## V2C (110) (ζ-Fe2N type)–RuAl (110) interface
ML-r2SCAN+rVV10 results
remark: this method failed a lab check
work of separation: 4.29 J/m²

## HfN (110) (rock salt type)–Zn (0001) interface
ML-r2SCAN+rVV10 results
remark: this method failed a lab check
work of separation: 2.46 J/m²

## K(110) on SiC(110) (zinc blende structure)
ML-r2SCAN+rVV10 results
remark: this method failed a lab check
work of separation: 1.08 J/m²

## CaO (001) (rock salt type)–TiN (001) interface
ML-r2SCAN+rVV10 results
remark: this method failed a lab check
work of separation: 0.63 J/m²